Surrogate-model predictions

* TaRuSb (110) with a BaZrO3 (110) overlayer: ML-estimated r²SCAN+rVV10 work of separation 2.4 J/m2
* Fm-3m PaAs(100) on P63mc MoN(10-10): ML-estimated r²SCAN+rVV10 work of separation 2.9 J/m2